Surrogate-model predictions

surrogate HSE06 run on α-quartz silica (#154), pair made of a strontium dopant on a silicon site and a zinc dopant on a silicon site finished: complex binding energy (positive = bound) for (Sr_Si–Zn_Si)^{3-} formed from Sr_Si^{1-} + Zn_Si^{2-} = -0.58 eV